* V2(MoO4)3 (#15): ML-r²SCAN+U (remark: without LO-TO splitting) highest phonon wavenumber at q = 0 (without LO–TO splitting) 969 cm-1
* Sr6TaS8 (#225): ML-r²SCAN (remark: without LO-TO splitting) highest phonon wavenumber at q = 0 (without LO–TO splitting) 297 cm-1
* BaSrDy4O8 (#26): ML-PBE0 (remark: without LO-TO splitting) highest phonon wavenumber at q = 0 (without LO–TO splitting) 629 cm-1
* InNbO3 (#160): ML-r²SCANh (remark: without LO-TO splitting) highest phonon wavenumber at q = 0 (without LO–TO splitting) 711 cm-1
* ZnCu4O5 (#12): ML-r²SCAN+U (remark: without LO-TO splitting) highest phonon wavenumber at q = 0 (without LO–TO splitting) 586 cm-1
* La4O4S3 (#38): ML-r²SCAN (remark: without LO-TO splitting) highest phonon wavenumber at q = 0 (without LO–TO splitting) 502 cm-1
* MgCrO4 (magnesium chromate(VI)) (#63): ML-r²SCAN+U (remark: without LO-TO splitting) highest phonon wavenumber at q = 0 (without LO–TO splitting) 1015 cm-1
* Mn2CrNbO6 (#146): ML-r²SCAN+U (remark: without LO-TO splitting) highest phonon wavenumber at q = 0 (without LO–TO splitting) 738 cm-1
* Rb9Fe4As2O12 (#146): ML-r²SCAN+U (remark: without LO-TO splitting) highest phonon wavenumber at q = 0 (without LO–TO splitting) 831 cm-1
* PbZnF4 (Cmc21): ML-PBE0 (remark: without LO-TO splitting) highest phonon wavenumber at q = 0 (without LO–TO splitting) 474 cm-1
* Tl2Sc3Te6 (#12): ML-r²SCAN+rVV10 (remark: without LO-TO splitting) highest phonon wavenumber at q = 0 (without LO–TO splitting) 226 cm-1
* SrCr2N3 (#9): ML-r²SCAN (remark: without LO-TO splitting) highest phonon wavenumber at q = 0 (without LO–TO splitting) 776 cm-1
* Ca2PtBi3 (#191): ML-r²SCAN (remark: without LO-TO splitting) highest phonon wavenumber at q = 0 (without LO–TO splitting) 179 cm-1
* Y2Sc16Co4MoRu5 (#166): ML-r²SCAN (remark: without LO-TO splitting) highest phonon wavenumber at q = 0 (without LO–TO splitting) 285 cm-1
* ZnLuAlTe2Se2 (#2): ML-r²SCAN+rVV10 (remark: without LO-TO splitting) highest phonon wavenumber at q = 0 (without LO–TO splitting) 361 cm-1
* C16H8Br2N2 (#160): ML-r²SCAN+rVV10 (remark: without LO-TO splitting) highest phonon wavenumber at q = 0 (without LO–TO splitting) 3157 cm-1
* Fr2PdF5 (Pnma): ML-r²SCAN+U (remark: without LO-TO splitting) highest phonon wavenumber at q = 0 (without LO–TO splitting) 561 cm-1
* Ba3Sr9In4O16F4 (#89): ML-r²SCAN (remark: without LO-TO splitting) highest phonon wavenumber at q = 0 (without LO–TO splitting) 637 cm-1
* Nb2SiO5 (#12): ML-r²SCAN (remark: without LO-TO splitting) highest phonon wavenumber at q = 0 (without LO–TO splitting) 940 cm-1
* Cd4Al6O12Se (#217): ML-r²SCAN (remark: without LO-TO splitting) highest phonon wavenumber at q = 0 (without LO–TO splitting) 868 cm-1
* Sr3Mn4CoSi6O20 (#2): ML-r²SCAN+U (remark: without LO-TO splitting) highest phonon wavenumber at q = 0 (without LO–TO splitting) 1057 cm-1
* Sc13Nb3SiN12 (#162): ML-r²SCAN (remark: without LO-TO splitting) highest phonon wavenumber at q = 0 (without LO–TO splitting) 615 cm-1
* BeThN2 (#99): ML-r²SCAN (remark: without LO-TO splitting) highest phonon wavenumber at q = 0 (without LO–TO splitting) 822 cm-1
* In2BiAsS3 (#17): ML-r²SCAN+rVV10 (remark: without LO-TO splitting) highest phonon wavenumber at q = 0 (without LO–TO splitting) 327 cm-1
* Sr2NiIrO6 (#12): ML-r²SCAN+U (remark: without LO-TO splitting) highest phonon wavenumber at q = 0 (without LO–TO splitting) 760 cm-1
* Ba8HfGe7O24 (#107): ML-r²SCANh (remark: without LO-TO splitting) highest phonon wavenumber at q = 0 (without LO–TO splitting) 787 cm-1
* BaLuHO2 (Pbcn): ML-r²SCAN (remark: without LO-TO splitting) highest phonon wavenumber at q = 0 (without LO–TO splitting) 1201 cm-1
* BaCrFe4P5O19 (#9): ML-r²SCAN+U (remark: without LO-TO splitting) highest phonon wavenumber at q = 0 (without LO–TO splitting) 1197 cm-1
* Cs2RbPdO2 (Pnnm): ML-r²SCAN (remark: without LO-TO splitting) highest phonon wavenumber at q = 0 (without LO–TO splitting) 574 cm-1
* Rb3Gd(BF4)6 (#14): ML-r²SCAN (remark: without LO-TO splitting) highest phonon wavenumber at q = 0 (without LO–TO splitting) 1247 cm-1
* Rb2TaCl6 (#225): ML-r²SCAN+rVV10 (remark: without LO-TO splitting) highest phonon wavenumber at q = 0 (without LO–TO splitting) 335 cm-1
* CaMnGe2C2O8 (#2): ML-r²SCAN+rVV10 (remark: without LO-TO splitting) highest phonon wavenumber at q = 0 (without LO–TO splitting) 1519 cm-1